Al2S3 [Imm2], Sr on Al's site | ML-r2SCAN with HSE06 band edges (remark: further charges may be stable) | E(0/-1) - E_VBM: 0.92 eV
Zn3TeS2 [Cc], Li on Zn's site | ML-HSE (remark: further charges may be stable) | E(0/-1) - E_VBM: 0.13 eV
BaS₃ [P-42₁m], Br_S defect | ML-HSE (remark: further charges may be stable) | E(0/-1) - E_VBM: 1.28 eV
Mg₃N₃Sc [P6₃/mmc], N_Mg defect | ML-HSE (remark: further charges may be stable) | E(0/-1) - E_VBM: 1.42 eV
Sr3Ga3SbSi2O14 [P321], Mg on Ga's site | ML-HSE (remark: further charges may be stable) | E(0/-1) - E_VBM: 1.08 eV
Ag₂F₈Zn₃ [C2/m], Li_Zn defect | ML-DD-RSH-CAM (remark: further charges may be stable) | E(0/-1) - E_VBM: 2.75 eV
FO₁₇Pr₅Se₃Si₂ [P-1], Zr_Pr defect | ML-r2SCAN with HSE06 band edges (remark: further charges may be stable; 4f levels left out) | E(0/-1) - E_VBM: 3.71 eV
ordered Ga₀.₇₅Al₀.₂₅As [P-43m], Mn_Al defect | ML-HSE (remark: further charges may be stable) | E(0/-1) - E_VBM: 0.19 eV
BaCO₃ [Pmmn], K_Ba defect | ML-r2SCAN with HSE06 band edges (remark: further charges may be stable) | E(0/-1) - E_VBM: 1.24 eV
GaLiO₂ [R-3m], Oᵢ defect | ML-r2SCAN with HSE06 band edges (remark: further charges may be stable) | E(0/-1) - E_VBM: 4.00 eV
ZnSiAsP [Cc], Al on Si's site | ML-HSE (remark: further charges may be stable) | E(0/-1) - E_VBM: 0.03 eV
F₈SbY [P2₁/m], Sbᵢ defect | ML-HSE (remark: further charges may be stable) | E(0/-1) - E_VBM: 5.33 eV
kesterite-type Cu₂GeTe₄Zn, Li_Zn defect | ML-r2SCAN+rVV10 with HSE06 band edges (remark: further charges may be stable) | E(0/-1) - E_VBM: 0.02 eV
zircon-type O₄SiZr, P_O defect | ML-r2SCAN with HSE06 band edges (remark: further charges may be stable) | E(0/-1) - E_VBM: 3.62 eV
NaLi2BiF4 [P1], Bi on F's site | ML-HSE (remark: further charges may be stable) | E(0/-1) - E_VBM: 1.37 eV
MoS₄Sr [C2/m], Sr_S defect | ML-r2SCAN with HSE06 band edges (remark: further charges may be stable) | E(0/-1) - E_VBM: 2.03 eV
AsFSrZn [P4/nmm], Li_Sr defect | ML-r2SCAN with HSE06 band edges (remark: further charges may be stable) | E(0/-1) - E_VBM: 0.03 eV
Bi₂Te₃ [P2₁/c], Bi_Te defect | ML-HSE (remark: further charges may be stable) | E(0/-1) - E_VBM: 0.15 eV
AgBO₂ [Cc], Be_B defect | ML-HSE (remark: further charges may be stable) | E(0/-1) - E_VBM: 0.32 eV
K2CdO2 [Pbcn], F on O's site | ML-HSE (remark: further charges may be stable) | E(0/-1) - E_VBM: 2.65 eV
C₁₂H₁₀MgO₅S [C2/c], Cl_O defect | ML-r2SCAN+rVV10 with HSE06 band edges (remark: further charges may be stable) | E(0/-1) - E_VBM: 3.54 eV
Cr₃S₈TlV₂ [Cm], Tl_V defect | ML-r2SCAN+rVV10 with HSE06 band edges (remark: further charges may be stable) | E(0/-1) - E_VBM: 0.61 eV
In₂S₃ [Cc], Mg_In defect | ML-DD-RSH-CAM (remark: further charges may be stable) | E(0/-1) - E_VBM: 0.76 eV
AuLa₃S₇Sn [P6₃], Mn_Au defect | ML-r2SCAN with HSE06 band edges (remark: further charges may be stable) | E(0/-1) - E_VBM: 2.13 eV